Ru(0001) on TiO2-ended SrTiO3(001) (cubic perovskite structure) / ML-r²SCAN+rVV10 with HSE06 band edges / electron barrier: 0.39 eV